Estimates, from a fitted model

Columns: ML-estimated band gap [eV]; ML-estimated energy of formation [eV per atom]
Mg0.08TeHg0.92 is 0.21 -0.22
Li2ZnF4 is 8.37 -2.98
SeCl8Au is 2.15 -0.34
LiSi2BiO6 is 4.23 -2.52
Ca2.99Sr0.01Bi1.06N0.97O0.05 is 0.96 -1.21
rhombohedral Cs1.9Rb0.1O (R-3m) is 1.67 -1.22
Ir0.522In0.058Rh0.36Se2 is 0.65 -0.46
AlP0.51Sb0.49 is 1.84 -0.50